Within ML-r²SCAN, Ba3Sc2MoO9 (P-3m1) is found to have a hole DOS effective mass of 5 m_0. Ca3B6Sb2O17 (P4_2/mnm) was studied in ML-r²SCAN, where its Young's modulus (Y) equals 206 GPa. La3MgZn (Cmcm) was studied in ML-r²SCAN, where its lowest plasmon energy equals 11 eV. ScWO4 (Pbcn) was studied in ML-r2SCAN+U, where its theoretical density equals 7.0 g cm⁻³. GdThAg2 (Pmn2_1) was studied in ML-r²SCAN, where its degree of transport spin polarisation equals -14 %. Within ML-r2SCAN and HSE06, Sr2As2S7 (C2/c) is found to have a frequency of the strongest IR mode of 381 cm^-1. Ba2LaEuTh2As6 (R3) was studied in ML-r2SCAN+rVV10, where its energy of the next conduction band above the lowest one equals 0.6 eV. Within ML-r²SCAN, YBe13 (Fm-3c) is found to have a R(633 nm) of 48 %. ZrAu4Cu3 (I4_1/amd) was studied in ML-r²SCAN, where its cohesive energy with SOC equals 4.2 eV atom⁻¹. a film of Pm-3m TmAu (100) on Pnma GdScO3 (100) was studied in ML-r2SCAN+rVV10 with HSE06 band edges (remark: this method failed a lab check; 4f levels left out), where its E_F − E_v at the interface equals 4.7 eV. the AlGaN2 (10-10)–Nb3In interface was studied in ML-r2SCAN with HSE06 band edges (remark: this method failed a lab check), where its E_F − E_v at the interface equals 2.5 eV. KHPO3F (P2_1) was studied in ML-HSE06, where its predicted E_g (direct) equals 7.4 eV.